Surrogate-model predictions

Pnna SnWO4(010) on I-42d CuInS2(103) by ML-estimated r2SCAN+rVV10 -> work of separation per unit area 0.41 J m⁻²
Ti(0001) on a B-terminated NbB2(0001) substrate by ML-estimated r2SCAN+rVV10 (remark: this method has passed no lab check, and failed one on pairs that react) -> interface separation energy 7.16 J m⁻²
Sr2B2O5(100)/OsAs2(010) interface by ML-estimated r2SCAN+rVV10 -> work of separation per unit area 0.41 J m⁻²
Nb5B6(010)/AgGaS2(101) interface by ML-estimated r2SCAN+rVV10 (remark: this method failed a lab check: work of separation) -> work of separation per unit area 2.78 J m⁻²
Hf2Ge(112)/SiC2N4(111) interface by ML-estimated r2SCAN+rVV10 (remark: this method failed a lab check: work of separation) -> work of separation per unit area 1.83 J m⁻²
HfPdSn(100)/SiB3(100) interface by ML-estimated r2SCAN+rVV10 -> work of separation per unit area 3.33 J m⁻²
CaO(100)/CaIr2P2(10-10) interface by ML-estimated r2SCAN+rVV10 -> work of separation per unit area 1.14 J m⁻²
FeAl3Si2(110)/As2O5(101) interface by ML-estimated r2SCAN+rVV10 (remark: this method failed a lab check: work of separation) -> work of separation per unit area 3.27 J m⁻²
ThN(100)/CaAl4O7(110) interface by ML-estimated r2SCAN+rVV10 (remark: this method failed a lab check: work of separation) -> work of separation per unit area 2.22 J m⁻²
BaO2(001)/K2UO4(001) interface by ML-estimated r2SCAN+rVV10 -> work of separation per unit area 0.35 J m⁻²
TaAs(001)/LiI(100) interface by ML-estimated r2SCAN+rVV10 (remark: this method failed a lab check: work of separation) -> work of separation per unit area 0.79 J m⁻²
Cu(111)/CsF(110) interface by ML-estimated r2SCAN+rVV10 (remark: this method failed a lab check: work of separation) -> work of separation per unit area 0.43 J m⁻²
CaPtO3(110)/In2Ge2O7(010) interface by ML-estimated r2SCAN+rVV10 -> work of separation per unit area 1.59 J m⁻²
Fd-3m LaPt2(111) on Im-3m Mo(100) by ML-estimated r2SCAN+rVV10 -> work of separation per unit area 3.15 J m⁻²
CuAl2(101)/YSb(100) interface by ML-estimated r2SCAN+rVV10 -> work of separation per unit area 1.22 J m⁻²
MgF2(110)/PbTe(110) interface by ML-estimated r2SCAN+rVV10 -> work of separation per unit area 0.53 J m⁻²